1. Be3CoCu2 [P-3m1, #164], (10-13) surface plane: ML-r²SCAN surface energy 2.40 J/m²